Estimates from a network trained on simulations for possibly hypothetical materials (not simulated directly).

crystal	symmetry	case	method	remark	result
Rb2S2	P-62m	F on S's site	ML-DD-RSH-CAM	further charges may be stable	transition level above valence band (0/-1) 2.10 eV
V2B3/AlSb (001) metal-semiconductor junction	-	-	ML-r2SCAN with HSE06 band edges	this method failed a lab check	electron barrier 0.96 eV